Calculated results with some random noise added

approximate HSE06 gives Si on C's site next to interstitial C in C (Fd-3m) a transition level ε(1+/0) measured from the VBM of 0.66 eV.

approximate HSE06 predicts that Bi on Si's site next to Bi on Si's site in diamond cubic Si (Fd-3m) has a complex binding energy (EF at midgap, positive if bound) of -0.46 eV.